formula	method	remark	electron barrier height [eV]
TiSi₂(010) [Cmcm]/tetragonal BPO₄(100)	ML-r²SCAN+rVV10 with HSE06 band edges	this method failed a lab check	3.29
tetragonal WSi₂(101)/rhombohedral RbLuSe₂(101̄1)	ML-r²SCAN+rVV10 with HSE06 band edges	this method failed a lab check	1.07
P63/mmc TaS2(0001) on P-62m CaP(10-10)	ML-r²SCAN+rVV10 with HSE06 band edges	this method failed a lab check	0.58
tetragonal TaO₂(110)/orthorhombic antiperovskite Sr₃SiO(010)	ML-r²SCAN+rVV10 with HSE06 band edges	this method failed a lab check	0.77
Fm-3m Pt(111) on Fm-3m BaTe(100)	ML-r²SCAN+rVV10 with HSE06 band edges	this method failed a lab check	0.72
TiSi₂(111) [Fddd]/hexagonal AlN(112̄0), lattice match 3	ML-r²SCAN+rVV10 with HSE06 band edges	this method failed a lab check	2.40
cubic LaPb₃(111)/trigonal SnS₂(0001)	ML-r²SCAN+rVV10 with HSE06 band edges	this method failed a lab check	0.31
tetragonal TiAlN₂(001) [rock salt (100)]/tetragonal CuGaSe₂(110)	ML-r²SCAN+rVV10 with HSE06 band edges	this method failed a lab check	0.45
tetragonal W₂B(001)/cubic CsPbBr₃(100)	ML-r²SCAN+rVV10 with HSE06 band edges	this method failed a lab check	0.64
cubic TaN(100)/PbFCl-type LaSF(101), lattice match 3	ML-r²SCAN+rVV10 with HSE06 band edges	this method failed a lab check	-0.15
TiSi₂(010) [Cmcm]/cubic antiperovskite Ca₃PN(110)	ML-r²SCAN+rVV10 with HSE06 band edges	this method failed a lab check	1.41
Fm-3m TiN(100) on Cmc21 SrBi2Ta2O9(100)	ML-r²SCAN+rVV10 with HSE06 band edges	this method failed a lab check	0.65
P4/mmm FePt(001) on P63mc ZnO(10-10)	ML-r²SCAN+rVV10 with HSE06 band edges	this method failed a lab check	0.01
cubic ZrB₁₂(110)/monoclinic SrNb₂O₆(010)	ML-r²SCAN+rVV10 with HSE06 band edges	this method failed a lab check	0.41
monoclinic Ni₃Sn₄(001)/orthorhombic GeAsSe(001)	ML-r²SCAN+rVV10 with HSE06 band edges	this method failed a lab check	0.85
δ-Ni₂Si(001)/orthorhombic CsCuO(110)	ML-r²SCAN+rVV10 with HSE06 band edges	this method failed a lab check	1.57
Pm-3m HfRu(110) on P-4m2 InGaP2(100) [zincblende (110)]	ML-r²SCAN+rVV10 with HSE06 band edges	this method failed a lab check	0.58
hexagonal LiPd(0001)/cubic CdS(110)	ML-r²SCAN+rVV10 with HSE06 band edges	this method failed a lab check	-0.03
monoclinic TaAs₂(201̄)/hexagonal K₃Sb(0001), lattice match 4	ML-r²SCAN+rVV10 with HSE06 band edges	this method failed a lab check	0.40
bcc W(111)/hexagonal Ba₄Ta₂O₉(0001)	ML-r²SCAN+rVV10 with HSE06 band edges	this method failed a lab check	1.28
Fd-3m LaRh2(100) on F-43m ZnS(100)	ML-r²SCAN+rVV10 with HSE06 band edges	this method failed a lab check	1.44
fcc Pt(111)/TiO₂(100) [P4₂/mnm]	ML-r²SCAN+rVV10 with HSE06 band edges	this method failed a lab check	0.74
tetragonal CoPt(101)/cubic BaTe(100)	ML-r²SCAN+rVV10 with HSE06 band edges	this method failed a lab check	0.49
tetragonal NbP(001)/cubic K₂O(111)	ML-r²SCAN+rVV10 with HSE06 band edges	this method failed a lab check	2.17